README: all listed values are machine-learned estimates of what the stated method would give and should not be cited as calculations or measurements. Some random noise has been added.

The estimated HSE06 number for the Eb (energy cost of separating the pair) for neutral pair from neutral constituents of an interstitial gold atom next to an interstitial nitrogen atom in cubic BAs (F4̄3m) is about 1.4 eV.
For bixbyite-type In2O3(110) coated with Sc(0001), with 1.0e15 boron atoms per square centimetre at the boundary (remark: not checked against measurements), the relaxed separation energy per unit area expected from estimated r2SCAN is 4.33 J m-2.
Within the estimated r2SCAN+rVV10 approximation, the film-substrate work of separation (including relaxation, with the impurity remaining on the surface where it is more stable) for an overlayer of Sr(001) on Zr-terminated ZrB2(0001) with manganese at 1.33 monolayer coverage at the buried interface (remark: this method has passed no lab check, and failed one on pairs that react) takes the value about 2.00 J m-2.
Using estimated HSE06, we find that the binding energy (positive if they attract) (between neutral defects) for C on P's site next to interstitial Pt in zinc-blende GaP (F-43m) is 1.43 eV.
Our estimated r2SCAN estimate of the work of adhesion (energy per area to part the interface into relaxed surfaces, leaving the impurity where the energy is lower) for a film of In(101) on VSi-terminated V3Si(001) with fluorine impurities at 8.3e14 cm⁻² at the interface (remark: not checked against measurements) is 0.5 J m-2.
If you need the binding energy (positive if they attract) (between neutral defects) for the (Au_Zn–Mn_Zn) defect complex in IGZO (P2/m, no. 10, an ordered alloy), estimated HSE06 gives about 2.52 eV.
Estimated HSE06 predicts the binding energy Eb (positive = bound) for neutral pair from neutral constituents for the As-Ba pair (AsGe–BaGe) in zinc-blende SiGe (alloy in an ordered configuration) to be about 1.6 eV.
